cubic LiSiPS in #220, Si monovacancy (V(Si)) / ML-DFT-HSE06 (remark: further charges may be stable) / transition level above valence band (0/-1): 1.99 eV
C14H24N6O12S2Zn in P-1 / ML-r2SCAN+rVV10 / mean electron effective mass: 10.7 electron masses
La2Pt4GeSb3 in P-4m2 / ML-DFT-r2SCAN / shear modulus: 29.1 GPa
tetragonal Zr4AuGa in #124 / ML-DFT-r2SCAN / shear modulus: 35.2 GPa
Au, Pt in dilute solid solution / ML-DFT-r2SCAN / heat of solution from its element: 0.05 eV
amorphous As97Mg3 oxide / an ML model of a learned potential / density: 3.51 g/cm³
VSbO2Br6 in P-1 / ML-r2SCAN+rVV10 / shear modulus: 7.2 GPa
tetragonal SrO in #129, neutral O monovacancy (V(O)), O-rich / ML-r2SCAN+rVV10 / formation energy: 6.63 eV